Values estimated by a neural network.

When tetragonal Zr3H (space group No. 129) is calculated with ML-r2SCAN, the lattice vibrational free energy at 100 K is 54.6 meV atom⁻¹.
When orthorhombic Sn7SiO16 (space group No. 71) is calculated with ML-r2SCAN, the lattice vibrational free energy at 100 K is 73.5 meV atom⁻¹.